Properties predicted by machine learning:

KO8P3 [P-3, no. 147]
functional: ML-r²SCAN
hole effective mass: 3.6 m₀

BaI4Li2 [Pmmn, no. 59]
functional: ML-r²SCAN
hole effective mass: 1.35 m₀

HgNa2Se2SnTe2 [C2, no. 5]
functional: ML-r2SCAN+rVV10
hole effective mass: 0.77 m₀

MgFe2(CO3)4 [P-1]
functional: ML-r2SCAN+U
hole effective mass: 7.3 m₀

C2H6CuISe [P21/c, no. 14]
functional: ML-r2SCAN+rVV10
hole effective mass: 4.8 m₀

BeC5N5Rb [P-1, no. 2]
functional: ML-r²SCAN
hole effective mass: 14.7 m₀

Cs4Ni7(PO4)6 [Cm]
functional: ML-r2SCAN+U
hole effective mass: 16.8 m₀

CuSb2H12 [P-1]
functional: ML-r2SCAN+rVV10
hole effective mass: 1.78 m₀

Cl5ISc2 [Pm, no. 6]
functional: ML-r2SCAN+rVV10
hole effective mass: 1.62 m₀

H8C6N3OF2 [Cmm2, no. 35]
functional: ML-r2SCAN+rVV10
hole effective mass: 6.2 m₀

F13InSb4 [I-4, no. 82]
functional: ML-r²SCAN
hole effective mass: 8.8 m₀

AcClO2Pb [I4mm, no. 107]
functional: ML-r2SCAN+rVV10
hole effective mass: 1.72 m₀

Cs30Ba2Cu4Si14Te17 [P1]
functional: ML-r²SCAN
hole effective mass: 11.1 m₀

Fr3K6In2Ag9Sn4 [I4/m]
functional: ML-r2SCAN+rVV10
hole effective mass: 1.29 m₀

Br3Cl3CsSr2Tl [R3, no. 146]
functional: ML-r2SCAN+rVV10
hole effective mass: 5.6 m₀

K2ZrAg2Po4 [C222]
functional: ML-r2SCAN+rVV10
hole effective mass: 0.52 m₀

C22H24N4O4Zn [P-1, no. 2]
functional: ML-r2SCAN+rVV10
hole effective mass: 10.4 m₀

As4Rb2SiZn3 [Ibam, no. 72]
functional: ML-r2SCAN+rVV10
hole effective mass: 0.59 m₀

S12Si3Y4 [Pmma, no. 51]
functional: ML-r²SCAN
hole effective mass: 2.79 m₀

SrYCuTeSe2 [Cmcm]
functional: ML-r2SCAN+rVV10
hole effective mass: 0.55 m₀

double perovskite Ca2LuNbO6
functional: ML-r²SCAN
hole effective mass: 4.1 m₀

antiperovskite HNa3Se
functional: ML-r2SCAN+rVV10
hole effective mass: 1.51 m₀

C13H14P4O4 [P-1, no. 2]
functional: ML-r2SCAN+rVV10
hole effective mass: 8.5 m₀

MoO6PdZr [P42nm, no. 102]
functional: ML-r²SCAN
hole effective mass: 3.7 m₀

Sr3Ag10Sn3Te9S5 [I4/mmm]
functional: ML-r2SCAN+rVV10
hole effective mass: 0.62 m₀

Ni3O12SSe2 [Cmcm, no. 63]
functional: ML-r2SCAN+U
hole effective mass: 4.5 m₀

BrIRb [I4/mmm, no. 139]
functional: ML-r2SCAN+rVV10
hole effective mass: 1.80 m₀

Cs2Gd2SSe3 [P3m1, no. 156]
functional: ML-r2SCAN+rVV10
hole effective mass: 1.08 m₀

Pb2S3Sr [Immm, no. 71]
functional: ML-r2SCAN+rVV10
hole effective mass: 0.32 m₀

As2BeCd2 [R-3m, no. 166]
functional: ML-r²SCAN
hole effective mass: 0.33 m₀

AlB24BiSi5 [Cm, no. 8]
functional: ML-r2SCAN+rVV10
hole effective mass: 0.75 m₀

Cl6GdLiRb2 [Fm-3m, no. 225]
functional: ML-r2SCAN+rVV10
hole effective mass: 1.94 m₀